# Neural-network predictions for real and hypothetical materials (not simulated directly)

Q: What does ML-r2SCAN shifted to the HSE06 gap give for CsHgRhF6 (P312)?
A: The RI at 589 nm (along c) is 1.54.

Q: What does ML-r2SCAN shifted to the HSE06 gap + SOC give for Rb2SrBeH6 (P-1)?
A: The RI at 589 nm (along c) is 1.74.

Q: What does ML-r2SCAN+rVV10 shifted to the HSE06 gap give for Tl3CeY2Te6 (C2/m)?
A: The RI at 589 nm (along c) is 3.14.

Task: estimate the ML-r2SCAN shifted to the HSE06 gap result for BaSrCaZnO4 (P3m1).
Answer: RI at 589 nm (along c) 1.92

Q: What does ML-r2SCAN+rVV10 shifted to the HSE06 gap give for Cs2InGaNi2S10 (P2/m)?
A: The RI at 589 nm (along c) is 2.45.

Q: What does ML-r2SCAN shifted to the HSE06 gap give for AlFeF6 (R-3)?
A: The RI at 589 nm (along c) is 1.50.

Task: estimate the ML-r2SCAN shifted to the HSE06 gap result for CaGeP2 (I-42d).
Answer: RI at 589 nm (along c) 3.19

Q: What does ML-r2SCAN+U shifted to the HSE06 gap give for Zr3V2O9 (C2/c)?
A: The RI at 589 nm (along c) is 2.22.